Estimated by a model fitted to DFT

Formula  Space group  System  Functional  Remark  Result
rhombohedral perovskite LaAlO3  -  substitutional C on the La sublattice next to F in place of one O atom  surrogate HSE06  -  binding energy of the -3 complex 1.12 eV
bixbyite In2O3  -  1NN complex of Ba substituting for In with Mg occupying one In site  ML-estimated HSE06  -  fixed-charge binding energy (q = +1) 1.29 eV
zinc-blende GaAs  F-43m  Ca_Ga-C_i pair  estimated HSE06  -  binding energy at E_F = the valence band's top 1.11 eV
monoclinic HfO2  P21/c  complex of a Cu_Hf substitution and a Cu atom at an interstitial site  ML-predicted HSE06  -  binding energy (Fermi level at the conduction band's bottom) 0.32 eV
wurtzite AlN  P63mc  single Mn atom replacing Al as a nearest neighbour of one Y atom in place of a host Al atom  ML-predicted HSE06  shallow levels aren't counted  transition level above valence band (0/-1) 2.44 eV
alpha-Al2O3  -  Zn on Al's site next to interstitial O  ML-estimated HSE06  -  binding energy (positive if they attract) (between neutral defects) 1.16 eV
rutile GeO2  P42/mnm  one F atom in an interstitial position adjacent to the Ni-on-Ge substitution  ML-predicted HSE06  -  binding energy (positive if they attract) (between neutral defects) 0.89 eV
α-GaN  -  Al at a site normally held by Ga and a single Ba atom replacing Ga side by side  ML-predicted HSE06  -  binding energy for E_F pinned at the valence band's top 0.22 eV
TiSi2  -  vacancy-assisted Mg on Si sites (with V_Si), C54  estimated r2SCAN  -  migration enthalpy 1.25 eV
bixbyite Sc2O3  -  Br in interstitial configuration in charge state +3  ML-predicted r2SCAN  -  long-range migration barrier 1.94 eV
α-quartz SiO2  -  single N interstitial and a vacant Si site on neighbouring sites  ML-HSE06  shallow levels aren't counted  ε(+2/+1) referenced to the valence band edge 0.9 eV
4H-SiC  -  As on interstitial sites with charge +1  surrogate r2SCAN  -  long-range migration barrier 2.44 eV
C  Fd-3m  Si occupying one C site adjacent to the F interstitial  estimated HSE06  -  binding energy (positive if they attract) (Si_C(0) + F_i(-1) + h⁺ → Si_C–F_i(0)) 0.55 eV
bixbyite Y2O3  -  Hf atom occupying an Y site next to a Na_i interstitial  ML-predicted HSE06  -  complex binding energy, Hf_Y(0) + Na_i(+1) → Hf_Y–Na_i(+1) 0.2 eV
β-Si3N4  -  Se on N's site next to interstitial H  estimated HSE06  -  binding energy associated with Se_N(+1) + H_i(+1) → Se_N–H_i(+2) -0.66 eV
rutile SnO2  -  W_Sn-Cu_i complex  ML-estimated HSE06  -  binding energy (positive if they attract) (Fermi level at the valence band's top) -1.53 eV
h-BN  P63/mmc  Fe on B's site next to a vacancy of B  ML-estimated HSE06  shallow levels aren't counted  ε(-2/-3) − E_V 4.8 eV
zinc blende indium monophosphide  F$\bar{4}$3m  complex of the vanadium interstitial and In-site B  ML-predicted HSE  -  E$_{b}$ (neutral pair from neutral constituents, energy released on pairing) 0.48 eV
ZrO2  P21/c  interstitial Si atom carrying total charge 0, monoclinic  ML-r2SCAN  -  migration barrier 2.09 eV
anatase TiO2  -  substitutional N on the O sublattice paired with Sc replacing a Ti atom  estimated HSE06  -  complex binding energy with E_F at the host's own trapped hole's level 0.36 eV
bulk 2H-MoS2  -  substitutional Cl on the S site as a nearest neighbour of one Sr atom in place of a host Mo atom  ML-estimated HSE06  -  complex binding energy for total charge +1 0.97 eV
fluorite CaF2  -  Hf on Ca's site next to Si on Ca's site  surrogate HSE06  -  binding energy (positive if they attract) (Hf_Ca(0) + Si_Ca(-2) → Hf_Ca–Si_Ca(-2)) 1.49 eV
crystalline InGaZnO4, with Ga and Zn ordered in rows  -  Si on Zn's site next to Sn on Ga's site  estimated HSE06  -  binding energy (positive if they attract) (Si_Zn(+2) + Sn_Ga(+1) → Si_Zn–Sn_Ga(+3)) -0.67 eV
zinc-blende CdTe  F-43m  B atom occupying a Cd site next to C in place of one Te atom  surrogate HSE06  -  binding energy, neutral complex from neutral partners 1.13 eV
Pt  -  B_Pt bound to a nearest-neighbour Pt vacancy, fcc  surrogate r2SCAN  -  migration enthalpy 0.75 eV
wurtzite BeO  P63mc  Ca_Be-Fe_Be complex  ML-estimated HSE06  -  pair binding energy at total charge -2 0.51 eV
In0.5Ga0.5As, with In and Ga in alternate (001) planes (the real alloy is mostly random)  -  Te substituting for As next to a F atom at an interstitial site  ML-estimated HSE06  -  binding energy (positive if they attract) (Fermi level at mid-gap) 0.43 eV
β-Ga2O3  -  Li_Ga-Mn_i complex  ML-HSE06  -  binding energy for all-neutral constituents 5.96 eV